{"formula": "orthorhombic YAsS3", "sg": "Ama2", "xc": "ML-r²SCAN+rVV10", "remark": "without LO-TO splitting", "maximum zone-center phonon frequency (no LO-TO splitting) [cm^-1]": 378}
{"formula": "VGeSbO6", "sg": "P-31c", "xc": "ML-r²SCAN", "remark": "without LO-TO splitting", "maximum zone-center phonon frequency (no LO-TO splitting) [cm^-1]": 752}
{"formula": "orthorhombic RhTaO4", "sg": "Pnc2", "xc": "ML-r²SCAN", "remark": "without LO-TO splitting", "maximum zone-center phonon frequency (no LO-TO splitting) [cm^-1]": 818}
{"formula": "monoclinic CsB3Se5", "sg": "P21", "xc": "ML-r²SCAN+rVV10", "remark": "without LO-TO splitting", "maximum zone-center phonon frequency (no LO-TO splitting) [cm^-1]": 832}
{"formula": "cubic Mn3Bi", "sg": "Pm-3m", "xc": "ML-r²SCAN", "remark": "without LO-TO splitting", "maximum zone-center phonon frequency (no LO-TO splitting) [cm^-1]": 202}
{"formula": "Nd2Ir2O7", "sg": "I-42d", "xc": "ML-r²SCAN", "remark": "without LO-TO splitting", "maximum zone-center phonon frequency (no LO-TO splitting) [cm^-1]": 661}
{"formula": "monoclinic Mn3V2O8", "sg": "P21/c", "xc": "ML-r²SCAN+U", "remark": "without LO-TO splitting", "maximum zone-center phonon frequency (no LO-TO splitting) [cm^-1]": 885}
{"formula": "Sr3CaIr2O9", "sg": "C2/c", "xc": "ML-r²SCAN", "remark": "without LO-TO splitting", "maximum zone-center phonon frequency (no LO-TO splitting) [cm^-1]": 767}
{"formula": "trigonal C5H5N5O5", "sg": "P-3", "xc": "ML-HSE", "remark": "without LO-TO splitting", "maximum zone-center phonon frequency (no LO-TO splitting) [cm^-1]": 3527}
{"formula": "monoclinic CsGe6O2(CN2)3F15", "sg": "Cm", "xc": "ML-r²SCANh", "remark": "without LO-TO splitting", "maximum zone-center phonon frequency (no LO-TO splitting) [cm^-1]": 2392}
{"formula": "RbMoF6", "sg": "Immm", "xc": "ML-r²SCAN+U", "remark": "without LO-TO splitting", "maximum zone-center phonon frequency (no LO-TO splitting) [cm^-1]": 677}
{"formula": "tetragonal Cs2TeF4", "sg": "P4/mmm", "xc": "ML-PBEsol+U", "remark": "without LO-TO splitting", "maximum zone-center phonon frequency (no LO-TO splitting) [cm^-1]": 444}
{"formula": "cubic TiSi", "sg": "F-43m", "xc": "ML-HSEsol", "remark": "without LO-TO splitting", "maximum zone-center phonon frequency (no LO-TO splitting) [cm^-1]": 374}
{"formula": "triclinic P7H5KO5S", "sg": "P-1", "xc": "ML-r²SCAN+rVV10", "remark": "without LO-TO splitting", "maximum zone-center phonon frequency (no LO-TO splitting) [cm^-1]": 2685}
{"formula": "rhombohedral AlV4O8", "sg": "R3m", "xc": "ML-r²SCAN+U", "remark": "without LO-TO splitting", "maximum zone-center phonon frequency (no LO-TO splitting) [cm^-1]": 771}
{"formula": "rhombohedral Na2MgMnNb6Fe2Cl26", "sg": "R-3", "xc": "ML-r²SCAN+U", "remark": "without LO-TO splitting", "maximum zone-center phonon frequency (no LO-TO splitting) [cm^-1]": 379}
{"formula": "orthorhombic RbCu2TaSe4", "sg": "Ama2", "xc": "ML-r²SCAN+rVV10", "remark": "without LO-TO splitting", "maximum zone-center phonon frequency (no LO-TO splitting) [cm^-1]": 297}
{"formula": "triclinic Y6Zr15ReRu3O50", "sg": "P1", "xc": "ML-r²SCAN+U", "remark": "without LO-TO splitting", "maximum zone-center phonon frequency (no LO-TO splitting) [cm^-1]": 789}
{"formula": "trigonal Sr3CuTa2O9", "sg": "P-3m1", "xc": "ML-r²SCAN+U", "remark": "without LO-TO splitting", "maximum zone-center phonon frequency (no LO-TO splitting) [cm^-1]": 876}
{"formula": "Zr4SnSiC2", "sg": "P-6m2", "xc": "ML-r²SCAN", "remark": "without LO-TO splitting", "maximum zone-center phonon frequency (no LO-TO splitting) [cm^-1]": 552}
{"formula": "cubic Zr2Co", "sg": "Fd-3m", "xc": "ML-r²SCAN", "remark": "without LO-TO splitting", "maximum zone-center phonon frequency (no LO-TO splitting) [cm^-1]": 221}
{"formula": "orthorhombic CoPbCO5", "sg": "Fmm2", "xc": "ML-r²SCAN+U", "remark": "without LO-TO splitting", "maximum zone-center phonon frequency (no LO-TO splitting) [cm^-1]": 1344}
{"formula": "Mg2GaCr3Se8", "sg": "R-3m", "xc": "ML-r²SCAN", "remark": "without LO-TO splitting", "maximum zone-center phonon frequency (no LO-TO splitting) [cm^-1]": 307}
{"formula": "MnPdPt", "sg": "P4/mmm", "xc": "ML-r²SCAN", "remark": "without LO-TO splitting", "maximum zone-center phonon frequency (no LO-TO splitting) [cm^-1]": 220}
{"formula": "cubic PdS2", "sg": "Fd-3m", "xc": "ML-r²SCAN+rVV10", "remark": "without LO-TO splitting", "maximum zone-center phonon frequency (no LO-TO splitting) [cm^-1]": 382}
{"formula": "hexagonal Be4MoO7", "sg": "P63mc", "xc": "ML-r²SCAN", "remark": "without LO-TO splitting", "maximum zone-center phonon frequency (no LO-TO splitting) [cm^-1]": 995}
{"formula": "Sr3La2Ge3O12 garnet", "xc": "ML-r²SCAN", "remark": "without LO-TO splitting", "maximum zone-center phonon frequency (no LO-TO splitting) [cm^-1]": 771}
{"formula": "Cu2MnInSe4", "sg": "I-42m", "xc": "ML-r²SCAN", "remark": "without LO-TO splitting", "maximum zone-center phonon frequency (no LO-TO splitting) [cm^-1]": 232}
{"formula": "Ca4OCl6", "sg": "P63mc", "xc": "ML-r²SCAN", "remark": "without LO-TO splitting", "maximum zone-center phonon frequency (no LO-TO splitting) [cm^-1]": 438}
{"formula": "tetragonal Ti4O5", "sg": "I4/m", "xc": "ML-r²SCAN+U", "remark": "without LO-TO splitting", "maximum zone-center phonon frequency (no LO-TO splitting) [cm^-1]": 568}
{"formula": "monoclinic C2H4Sb8O2Zn", "sg": "C2/c", "xc": "ML-r²SCAN+rVV10", "remark": "without LO-TO splitting", "maximum zone-center phonon frequency (no LO-TO splitting) [cm^-1]": 3074}
{"formula": "Ni2SiO4", "sg": "P1", "xc": "ML-r²SCAN+U", "remark": "without LO-TO splitting", "maximum zone-center phonon frequency (no LO-TO splitting) [cm^-1]": 970}